ML estimates for possibly hypothetical materials:

* Pd₃AsSe₂ (#71): ML-r2SCAN Poisson's ratio ν 0.395
* YBO₃ (#11): ML-r2SCAN Poisson's ratio ν 0.305
* Dy₃Si₂O₆Cl₅ (#29): ML-r2SCAN Poisson's ratio ν 0.279
* TaNb₂Al₃ZnNi₁₂ (#194): ML-r2SCAN Poisson's ratio ν 0.304
* Ba₃La₂Ce₃O₁₂ (#189): ML-r2SCAN Poisson's ratio ν 0.318
* Mg₃RuCs₂In₃ (#189): ML-r2SCAN Poisson's ratio ν 0.280
* Sn₄LiSb₁₂ (#229): ML-r2SCAN Poisson's ratio ν 0.317
* La2IrRh3Ge4 (P4mm): ML-r2SCAN Poisson's ratio ν 0.298
* CuHfO3 (C2/m): ML-r2SCAN Poisson's ratio ν 0.327
* CaZn2InSi (I-4m2): ML-r2SCAN Poisson's ratio ν 0.263
* Sc₆Zn₆In₂Ga₅Rh₂ (#47): ML-r2SCAN Poisson's ratio ν 0.255
* Li₁₀Mg₃As₁₀Pd₂ (#147): ML-r2SCAN+rVV10 Poisson's ratio ν 0.254
* ZrMoGa₃ (#12): ML-r2SCAN Poisson's ratio ν 0.275
* CaRhLa (#129): ML-r2SCAN Poisson's ratio ν 0.324
* Ga9Cu6Si25 (P3m1): ML-r2SCAN Poisson's ratio ν 0.253
* Ba₅HfIn₉BiRh (#81): ML-r2SCAN Poisson's ratio ν 0.290
* Sc₃NiAl₃Sn₂ (#189): ML-r2SCAN Poisson's ratio ν 0.243
* Sc₂Ge₃Bi₄Se₅S₁₀ (#8): ML-r2SCAN Poisson's ratio ν 0.265
* TiCoSiGe (#119): ML-r2SCAN Poisson's ratio ν 0.267
* SrCr₈S₁₆ (#162): ML-r2SCAN+rVV10 Poisson's ratio ν 0.285
* ZnBe₅ (#216): ML-r2SCAN Poisson's ratio ν 0.132
* HoRu₂Si₂ (#139): ML-r2SCAN Poisson's ratio ν 0.278
* NaCuO2 (P21/c): ML-r2SCAN+U+rVV10 Poisson's ratio ν 0.278
* InBi₄S₈ (#166): ML-r2SCAN Poisson's ratio ν 0.320
* Ag3MgPd4 (I4/mmm): ML-r2SCAN Poisson's ratio ν 0.361
* Na₄BiIn₃S₈ (#166): ML-r2SCAN Poisson's ratio ν 0.261
* C₄H₄KO₆ (#19): ML-r2SCAN+rVV10 Poisson's ratio ν 0.290
* SrAuSi (#194): ML-r2SCAN Poisson's ratio ν 0.301
* Sr₃Ac₂O₆ (#139): ML-r2SCAN Poisson's ratio ν 0.337
* CaSb₂MnO₆ (#146): ML-r2SCAN+U Poisson's ratio ν 0.350
* Zr₃VIn₃Ge₂ (#189): ML-r2SCAN Poisson's ratio ν 0.272
* Ca₄Se₃ (#221): ML-r2SCAN+rVV10 Poisson's ratio ν 0.226